Formula & Symmetry & Case & Functional & Phonon frequency below which 50% of the heat is carried [cm-1] \\
\hline
La2CuInSe5 & Pnma & at 300 K & ML-r²SCAN+rVV10 & 33 \\
NaMnO$_{4}$ & #14 & absolute temperature 300 K & ML-DFT-r2SCAN & 43 \\
C8H5BrN4 & P21/c & at 300 K & ML-r²SCAN+rVV10 & 43 \\
KErSe$_{2}$ & #166 & absolute temperature 300 K & ML-r²SCAN+rVV10 & 60 \\
TlGaP$_{2}$O$_{6}$ & #4 & absolute temperature 300 K & ML-r²SCAN+rVV10 & 51 \\
Li$_{2}$SnO$_{3}$ & #151 & absolute temperature 300 K & ML-DFT-r2SCAN & 62 \\
Zn2CoO4 & Cmmm & at 300 K & ML-r²SCAN+U & 79 \\
Au2Mo2O7 & P-1 & at 300 K & ML-DFT-r2SCAN & 37 \\